1. (130) Sb₃ZnBa surface (space group Cmcm, orthorhombic): ML-r2SCAN+rVV10 surface energy γ 0.51 J/m^2
2. ReB3O8 (space group Amm2), (113) surface: ML-r²SCAN surface energy γ 0.25 J/m^2
3. MnFe2Nb3 (space group Cmmm), (131) surface: ML-r²SCAN surface energy γ 2.30 J/m^2
4. (0001) TlCr₄LiC₄₂S₈ surface (space group P3, trigonal): ML-GGA-PBEsol surface energy γ 0.08 J/m^2
5. (112̄) Ca₂S₂F₂ surface (space group P1̄, triclinic): ML-r2SCAN+rVV10 surface energy γ 0.58 J/m^2
6. Ba2Zn5Ge3 (space group Ibam), (101) surface: ML-r²SCAN surface energy γ 0.75 J/m^2
7. Na₃Rh₄Ge₄ (sodium rhodium germanide) (space group I4̄3m, cubic), (321) face: ML-r²SCAN surface energy γ 1.14 J/m^2
8. Hf₄NiCuSb₂ (hafnium nickel copper antimonide) (space group Pm, monoclinic), (101) face: ML-r²SCAN surface energy γ 1.53 J/m^2